Rough figures, taken from calculations and perturbed at random

The tantalum-lanthanum pair (TaHf–LaHf) in polar orthorhombic HfO2 (Pca2_1) was studied in approximate DFT-HSE06, where its binding energy (isolated defects minus complex) for (La_Hf–Ta_Hf)′ from La_Hf′ + Ta_Hf× equals 0.11 eV.
The vacancy-boron pair (VSi–BSi) in 4H-SiC was studied in approximate DFT-HSE06 (remark: B_Si–v_Si can rearrange into a lower defect), where its (2-/3-) CTL above the VBM equals 2.92 eV.